A fitted model's guesses for real and hypothetical materials (not calculations):

Calculations on the cubic zirconia(111)/monoclinic vanadium pentoxide (001) interface with ML-r2SCAN+rVV10 with HSE06 band edges yield an Ev(ZrO2) - Ev(V2O5) of 1.9 eV.